Machine-learning estimates, not calculations

HfO2 (Pca21), Nb on Hf's site next to S on O's site; estimated HSE06 hybrid DFT (remark: shallow levels aren't counted); E(3+/5+) - E_VBM: 1.3 eV
low quartz (silicon(IV) oxide), substitutional Ag impurity at the Si site next to a substitutional Ge impurity at the Si site; ML-HSE06 hybrid DFT (remark: shallow levels aren't counted); E(3−/2−) - E_VBM: 4.31 eV